{"compound": "Rb3PaSe8", "space_group": "I-42m", "method": "ML-r2SCAN+rVV10", "bulk modulus B [GPa]": 20}
{"compound": "Ge4H6S4", "space_group": "P21/c", "method": "ML-r2SCAN+rVV10 shifted to the HSE06 gap", "long-wavelength birefringence": 0.11}
{"compound": "HgF2(100)/t-HfO2(100) interface", "method": "ML-r2SCAN+rVV10", "shortest interatomic distance across the interface [Å]": 2.0}
{"compound": "MgGa2SiN4", "space_group": "I-42m", "method": "ML-DFT-r2SCAN", "average phonon frequency [cm^-1]": 477}
{"compound": "NaCaAlF6", "space_group": "P321", "method": "ML-DFT-r2SCAN", "predicted direct band gap [eV]": 8.1}
{"compound": "Ca9Ga11Ni2Ir", "space_group": "C2/m", "method": "ML-DFT-r2SCAN", "imaginary dielectric function ε2(633 nm)": 19}
{"compound": "Sr2Mg29Sb19As", "space_group": "Cm", "method": "ML-r2SCAN and r2SCAN+rVV10", "normal-incidence reflectivity from ε∞": 0.25}
{"compound": "CoPt7", "space_group": "Fm-3m", "method": "ML-DFT-r2SCAN", "longitudinal wave velocity [km/s]": 4.3}